Approximate values from a learned model for materials that may not exist (not simulated directly):

| formula | space group | functional | estimated E$_{g}$ [eV] |
|---|---|---|---|
| Ba3ScIn2Ir3S15 | C2 | ML-HSE06 | 1.58 |
| ordered AgIn$_{0.5}$Al$_{0.5}$Po$_{2}$ | I-4 | ML-HSE06+D3 | 0.33 |
| TlYS$_{2}$ | P6$_{3}$/mmc | ML-HSE06 | 2.07 |
| Sc5Se5S2 | C2/m | ML-HSE06 | 0.00 |
| HfSi8Ni4Ge | Cm | ML-HSE06 | 0.00 |
| Nb3V(AsO4)6 | P1 | ML-HSE06 | 3.07 |
| C$_{6}$H$_{12}$TiN$_{8}$O$_{2}$ | C2/c | ML-HSE06 | 3.24 |
| MoSbAs | P2$_{1}$3 | ML-GW (G₀W₀@r²SCAN) | 0.53 |
| MnCuTe3 | R-3 | ML-HSE06 | 0.00 |
| Sn$_{5}$Se$_{6}$ | R-3m | ML-HSE06 | 0.00 |
| Pa$_{2}$Mo$_{3}$W$_{3}$Se$_{2}$S$_{7}$O$_{8}$ | R-3m | ML-HSE06 | 1.39 |
| Ca3Th2ZrP6 | C2/m | ML-HSE06 | 0.36 |
| ordered BiSb$_{2}$Te$_{2.5}$Se$_{2.5}$ | P6$_{3}$/mmc | ML-HSE06 | 0.42 |
| CsNaZnH$_{4}$ | P2$_{1}$/m | ML-HSE06 | 4.91 |
| YAg(SO4)2 | P21/m | ML-HSE06 | 5.49 |
| Ba$_{2}$PtGe | Amm2 | ML-HSE06 | 0.00 |
| VAu$_{2}$Te$_{3}$ | P2$_{1}$/m | ML-HSE06 | 0.00 |
| ordered Rb$_{2.5}$Na$_{3.5}$As$_{4}$S$_{9}$O$_{4}$ | P-3m1 | ML-HSEsol | 3.36 |
| Y2HfCu4Sb6Se16 | I-4m2 | ML-HSE06 | 0.96 |
| BaMg3Se4 | P21 | ML-HSE06 | 3.22 |
| NaRhO2 | I-42m | ML-HSE06 | 2.88 |
| SrGe$_{7}$P$_{12}$ | R-3 | ML-HSE06 | 1.58 |
| Si15H21Br3 | R3 | ML-HSE06 | 4.05 |
| Th$_{5}$Po$_{2}$PSe$_{2}$ | I4/mmm | ML-HSE06 | 0.00 |
| In$_{4}$GeTe$_{4}$ | I-4 | ML-HSEsol | 1.27 |
| KLaOTe | P4/nmm | ML-HSE06 | 2.97 |
| C$_{16}$H$_{24}$CoN$_{6}$O$_{12}$ | P-1 | ML-HSE06 | 3.73 |
| Y$_{5}$Cr$_{2}$Ga$_{3}$Bi$_{10}$O$_{30}$ | R3 | ML-DD-RSH-CAM with spin-orbit coupling | 4.07 |
| CsMgCl3 | P63/mmc | ML-HSE06 | 6.67 |
| La$_{4}$HI$_{4}$N$_{3}$F$_{8}$ | C2/c | ML-HSE06 | 3.59 |
| Y$_{6}$SnAs$_{3}$S$_{2}$ | I4/mmm | ML-HSE06 with spin-orbit coupling | 0.00 |
| SiTa$_{2}$O$_{6}$ | P31m | ML-HSE06 | 1.85 |